amorphous Co68Al18Pt14 | ML-DFT (r2SCAN) (remark: a learned potential made the glass) | mass per unit volume: 9.59 g/cm3
Rb2TaO(As2O7) (space group P2_12_12_1), (110) facet, from the bulk band edges | ML-hybrid DFT (HSE06) | ionization potential (IP): 5.85 eV